Machine-learning estimates, not calculations

ML-estimated r2SCAN+rVV10 gives Er (0001) (P63/mmc) with a LaPb3 (111) (Pm-3m) overlayer a work of separation of 2.1 J/m².
ML-estimated r2SCAN+rVV10 gives TiO2 (112) (I41/amd) with a NaInS2 (10-14) (R-3m) overlayer a work of separation of 0.7 J/m².